Sr2Ni2Zn3 (C2/m) / ML-DFT (r2SCAN) / B 55 GPa
La3In2Bi3O2 (Cmcm) / ML-r2SCAN+rVV10 / B 52 GPa
Sr2Ni3CuSb4 (P-4m2) / ML-DFT (r2SCAN) / B 82 GPa
Sr7YAg20B18Ir4 (Fmmm) / ML-DFT (r2SCAN) / B 100 GPa